Estimates for ideal, clean interfaces

## Pnma MoO₃(100) covered by I4̄2d CuAlTe₂(001)
surrogate r2SCAN+rVV10 results
work of separation per unit area: 0.2 J/m^2

## P6₃/mmc Ru₂B₃(101̄2) covered by Fm3̄m Ir(110)
surrogate r2SCAN+rVV10 results
work of separation per unit area: 4.8 J/m^2

## R-3c Ni3C(10-14) on Fm-3m SrTe(100)
surrogate r2SCAN+rVV10 results
remark: this method failed a lab check: work of separation
work of separation per unit area: 1.6 J/m^2

## Im-3m Na(110) on P42/mnm NiF2(100)
surrogate r2SCAN+rVV10 results
remark: this method failed a lab check: work of separation
work of separation per unit area: 0.6 J/m^2

## P6₃/mmc LiO(101̄2) covered by Pmmn Ag₃Sn(001)
surrogate r2SCAN+rVV10 results
remark: this method failed a lab check: work of separation
work of separation per unit area: 1.1 J/m^2

## P6₃/mmc PdTe(101̄1) covered by P4/mmm FeNi(001)
surrogate r2SCAN+rVV10 results
work of separation per unit area: 2.5 J/m^2

## I4̄2d AgAlS₂(110) covered by Pmmn CuTe(001)
surrogate r2SCAN+rVV10 results
remark: this method failed a lab check: work of separation
work of separation per unit area: 0.2 J/m^2

## P4̄m2 Ga₂AsP(001) [zincblende (100)] covered by Fm3̄m Au(100)
surrogate r2SCAN+rVV10 results
remark: this method failed a lab check: work of separation
work of separation per unit area: 1.5 J/m^2

## P4₁2₁2 SiO₂(100) covered by R32 Ni₃Se₂(112̄0)
surrogate r2SCAN+rVV10 results
remark: this method failed a lab check: work of separation
work of separation per unit area: 2.2 J/m^2

## Fm3̄m KF(100) covered by Im3̄m Mo(110)
surrogate r2SCAN+rVV10 results
remark: this method failed a lab check: work of separation
work of separation per unit area: 0.4 J/m^2

## P63/mmc MnTe(0001) on Fm-3m SrS(100)
surrogate r2SCAN+rVV10 results
work of separation per unit area: 0.3 J/m^2

## Fm3̄m CaF₂(110) covered by Fm3̄m Pd(111)
surrogate r2SCAN+rVV10 results
remark: this method failed a lab check: work of separation
work of separation per unit area: 0.6 J/m^2

## P4₁2₁2 SiO₂(100) covered by I4₁/a HfGeO₄(001)
surrogate r2SCAN+rVV10 results
work of separation per unit area: 2.3 J/m^2

## Fm-3m ThN(111) on R-3c NdAlO3(10-11)
surrogate r2SCAN+rVV10 results
remark: this method failed a lab check: work of separation
work of separation per unit area: 1.8 J/m^2

## P213 PtAl(111) on Pm-3m SmRh(100)
surrogate r2SCAN+rVV10 results
work of separation per unit area: 4 J/m^2

## Rh(111) on Si3N4(10−10) (α-silicon nitride structure)
surrogate r2SCAN+rVV10 results
remark: this method failed its lab check
interface separation energy: 2.8 J/m^2

## P2₁3 ZrOS(110) covered by Pm3̄m Ba₃SnO(100)
surrogate r2SCAN+rVV10 results
remark: this method failed a lab check: work of separation
work of separation per unit area: 1.5 J/m^2

## P3̄m1 Pr₂O₂Se(0001) covered by P3̄m1 SnS₂(0001)
surrogate r2SCAN+rVV10 results
work of separation per unit area: 0.5 J/m^2

## P6/mmm LaGa₂(0001) covered by Fm3̄m Pt(100)
surrogate r2SCAN+rVV10 results
work of separation per unit area: 4.4 J/m^2

## P4/nmm HfSiS(001) covered by Fm3̄m TiC(100)
surrogate r2SCAN+rVV10 results
work of separation per unit area: 0.5 J/m^2

## Pm3̄m ZrIr₃(111) covered by Fm3̄m InTe(111)
surrogate r2SCAN+rVV10 results
work of separation per unit area: 2.5 J/m^2

## P6₃mc BeO(101̄0) covered by Im3̄m W(111)
surrogate r2SCAN+rVV10 results
remark: this method failed a lab check: work of separation
work of separation per unit area: 1.2 J/m^2

## Fm3̄m Li₃Sb(110) covered by R3̄m NaLuS₂(101̄4)
surrogate r2SCAN+rVV10 results
work of separation per unit area: 0.6 J/m^2

## Cmcm InVO₄(010) covered by Fm3̄m LiI(110)
surrogate r2SCAN+rVV10 results
work of separation per unit area: 1.1 J/m^2